{"compound": "Sr3TiAl5AgAu2", "space_group": "P3, trigonal", "method": "ML-hybrid DFT (HSE06)", "predicted band gap [eV]": 0.00}
{"compound": "ScNiBi(110) covered by PbI2(0001), fit 2", "method": "ML-r2SCAN+rVV10 with HSE06 band edges", "valence offset (film less substrate) [eV]": -2.57}
{"compound": "tantalum", "space_group": "Fm-3m, cubic", "system": "dilute-limit Ag incorporation", "method": "ML-DFT (r2SCAN)", "heat of solution from its element [eV]": 0.96}
{"compound": "TiAl3 on top of ZnTe(001)", "method": "ML-DFT (r2SCAN)", "interface energy [J/m²]": 1.04}
{"compound": "Fm-3m Al(110) on Pnma GeS(001)", "method": "ML-r2SCAN+rVV10 with HSE06 band edges", "remark": "this method failed a lab check", "electron barrier [eV]": 1.00}
{"compound": "KxNa1−xTaO3 (x = 0.5)/LaInxLu1−xO3 (x = 0.5) heterojunction, coherently strained to (001)-oriented Ba0.5Pb0.5Hf0.75Sn0.25O3", "method": "an ML model of a dielectric-dependent hybrid+SOC", "remark": "this method failed a lab check", "electron barrier from the first layer into the second [eV]": 2.46}
{"compound": "InAs(111)A covered by Zr3GeO8(103)", "method": "ML-r2SCAN+rVV10 with HSE06 band edges", "valence offset (film less substrate) [eV]": -3.44}
{"compound": "Cd(0001)/β-silicon nitride-type Si3N4(10−10) interface", "method": "ML-r2SCAN+rVV10 with HSE06 band edges", "electron barrier [eV]": 3.47}
{"compound": "GeSi2S6", "space_group": "C2/c, monoclinic", "system": "(110) slab", "method": "ML-DFT (r2SCAN)", "ionization potential [eV]": 6.31}
{"compound": "Ti5Al2C3(0001) deposited on ZnCl2(100)", "method": "ML-r2SCAN+rVV10 with HSE06 band edges", "remark": "this method failed a lab check", "electron barrier [eV]": 1.03}
{"compound": "cesium magnesium fluoride Cs3MgF5", "space_group": "P4/mmm, tetragonal", "system": "Mg-on-Cs antisite", "method": "ML-hybrid DFT (HSE06)", "remark": "further charges may be stable", "transition level above valence band (0/-1) [eV]": 6.79}
{"compound": "Rh2Sb on top of β-Ga2O3(100)", "method": "ML-DFT (r2SCAN)", "interface energy [J/m²]": 1.38}